Rb2NaMnH6 (P-3m1); ML-r²SCAN shifted to the HSE06 gap; refractive index at 589 nm (across c): 1.67
ZnMg2(AsO4)2 (P-1), 300 K; ML-r2SCAN meta-GGA; heat capacity weighted anharmonic linewidth percent of frequency: 2.17
Fd-3m Y2Ti2O7(110) on Pnma LaScO3(100); ML-r²SCAN+rVV10 with HSE06 band edges; conduction offset (film less substrate): -1.68 eV
Bi2Ti3(PO4)6 (R3); ML-r²SCAN+SOC; conduction spin splitting coefficient α: 0.1148 eV Å